Surrogate-model predictions

Compound; Functional; Remark; Work of separation [J/m²]
bcc K(100) deposited on rhombohedral CaGa2As2(10-14); surrogate r²SCAN+rVV10; this method failed a lab check: work of separation; 0.6
I4/mmm Ba2PbO4(110) on P42/mnm SnO2(101); surrogate r²SCAN+rVV10; -; 1.7
tetragonal Cu2ZnSiTe4(110) deposited on cubic CsAu(110); surrogate r²SCAN+rVV10; -; 0.7
hexagonal MgB2(10-11) deposited on cubic AuZn(111); surrogate r²SCAN+rVV10; -; 2
tetragonal Cu2ZnGeSe4(101) deposited on tetragonal CuInSe2(101); surrogate r²SCAN+rVV10; -; 1.4
Cmcm CrB(111) on Fm-3m K2Te(110); surrogate r²SCAN+rVV10; this method failed a lab check: work of separation; 0.8
Cmcm Pd3Te2(110) on Pm-3m RuAl(110); surrogate r²SCAN+rVV10; -; 3
cubic MgAg(100) deposited on face-centered cubic Ag(111); surrogate r²SCAN+rVV10; -; 2
orthorhombic ZrGe2(010) deposited on cubic ScSe(100); surrogate r²SCAN+rVV10; -; 2.7
rutile-type MgF2(100)–Al(111) interface; surrogate r²SCAN+rVV10; this method failed a lab check: a work of adhesion's change between two substrates; 0.2
cubic HfC(100) deposited on Pu2C3-type Y2C3(100); surrogate r²SCAN+rVV10; -; 1.7
matlockite-type BiOCl(001)–CoAl(110) interface; surrogate r²SCAN+rVV10; this method failed a lab check: a work of adhesion's change between two substrates; 0.4
cubic Ir(111) deposited on body-centered tetragonal In(110); surrogate r²SCAN+rVV10; -; 3.2
Fm-3m YSe(100) on P-3m1 PtTe2(0001); surrogate r²SCAN+rVV10; -; 1
cubic InAs(100) deposited on cubic Ag3PO4(100); surrogate r²SCAN+rVV10; -; 1.3
cubic MgAu(100) deposited on α-Al(111); surrogate r²SCAN+rVV10; -; 2.2